Estimated by a model fitted to DFT

With ML-r²SCAN+rVV10, we obtain for MgCu2(111) [Fd-3m] on CuAu(001) [P4/mmm] a work of separation of 3.32 J/m².
With ML-r²SCAN+rVV10, we obtain for Pt3Te4(0001) [R-3m] on SrMg2As2(0001) [P-3m1] (remark: this method failed a lab check: work of separation) a work of separation of 0.52 J/m².
Calculations on P3121 Te(10-10) on Fm-3m MgO(100) with ML-r²SCAN+rVV10 yield a work of separation of 0.36 J/m².
With ML-r²SCAN+rVV10, we obtain for Pnma NiSi(001) on Pnma LaYO3(001) (remark: this method failed a lab check: work of separation) a work of separation of 2.06 J/m².